Surrogate-model predictions

## CsCl-type ErMg(111)/cubic Laves phase YRh2(111) stack
ML-predicted r²SCAN+rVV10 results
work of separation: 3.8 J/m²

## D8m W5Si3(110)/tetragonal Ta5Si3(110) stack
ML-predicted r²SCAN+rVV10 results
work of separation: 5.8 J/m²